compound, space group, case, method, remark, result
Rh2PdBiIn2Zr3Li, "I-42d, No. 122", -, ML-r2SCAN, without LO-TO splitting, highest optical phonon frequency at Γ 294 1/cm
Zn4Ir3VLa2, "P-4m2, No. 115", -, ML-r2SCAN, -, B_0 119 GPa
amorphous Si50Mg40La10 oxide, -, -, ML-r2SCAN with HSE06's shift, a learned potential made the glass; this method failed a lab check, predicted optical band gap E_g from the Tauc plot 6.54 eV
GaNbO4, P2/c, "Ga vacancy, in the growth that favours it most", ML-r2SCAN with HSE06 band edges, further charges may be stable, midgap formation energy 3.31 eV
Mg3SrO4, Pmn21, (010) surface, ML-r2SCAN+rVV10, -, ionization potential (IP) 4.73 eV
ThTb2NaCsPo2F8, "P-42m, No. 111", -, ML-r2SCAN, -, shear modulus of elasticity 22.9 GPa
PtTa4P, "Pmc21, No. 26", -, ML-r2SCAN, -, B_0 242 GPa
NaGeBr3 (11-20) surface, "R3c, No. 161", -, an ML model of the study of adsorption in HSE06+D4 (starting from r2SCAN's structures), -, energy change on chlorine adsorption using the HSE06 hybrid functional with Grimme's D4 dispersion 0.30 eV
RuLaC2 (111) surface, "Amm2, No. 38", -, ML-r2SCAN, -, work function φ 3.01 eV
amorphous Ta2O5-BaO-Nb2O5 (molar ratio 45.7:42.5:11.8), -, -, ML-r2SCAN, a learned potential made the glass, DC dielectric constant 16.5
a-Sn0.55Ge0.24Te0.21, -, -, ML-r2SCAN+rVV10, a learned potential made the glass, formation energy 0.09 eV per atom
Cr3PtC, Pm-3m, -, ML-r2SCAN, -, ρ(300 K) 50 micro-ohm cm
rhombohedral Al2O3(0001) covered by cubic C(111), -, -, ML-r2SCAN+rVV10 with HSE06 band edges, -, VBM of C relative to Al2O3 0.52 eV
RaSc3F, "P-6m2, No. 187", -, ML-PBE0, without LO-TO splitting, highest optical phonon frequency at Γ 319 1/cm
Ag2InTeAsO7 (100) surface, "P1, No. 1", from the bulk band edges, ML-HSE06, -, ionization potential (IP) 6.78 eV
CoMgY2C (103) surface, "P4/mmm, No. 123", -, ML-PBEsol, -, work function φ 3.30 eV
Rh3MoY4C6N2 (10-14) surface, "R-3m, No. 166", -, ML-r2SCAN, -, work function φ 3.39 eV
TiIr/CdS(000-1) metal-semiconductor junction, -, -, ML-r2SCAN, -, interfacial energy per unit area (γ_int) -0.15 J m⁻²
amorphous P34Ag14Se52, -, -, ML-r2SCAN+rVV10, a learned potential made the glass, elastic modulus 24.6 GPa
Cd2MgTe3, "Cc, No. 9", -, ML-r2SCAN, -, optical permittivity ε_opt 6.40
Fr26H36Al2Cl6N2, "P-1, No. 2", -, ML-r2SCAN+rVV10, -, predicted band gap E_g 2.55 eV
BaMgMoO5, P21/c, "neutral Ba vacancy, Ba-rich", ML-r2SCAN, -, defect formation energy 10.25 eV
WMgSr2N4, "Pmmn, No. 59", -, an ML model of an optimally tuned hybrid with spin-orbit coupling, -, predicted band gap E_g 3.39 eV
LaZn, Cmcm, -, ML-r2SCAN, -, ρ(300 K) 92 micro-ohm cm